Machine-learning estimates, not calculations

ML-predicted HSE06 gives the vacancy-Lu pair (VO–LuHf) in polar orthorhombic HfO2 (Pca21) an E_bind (Lu_Hf^- + V_O^0 ⇌ (Lu_Hf-V_O)^-, energy released on pairing) of 0.03 eV.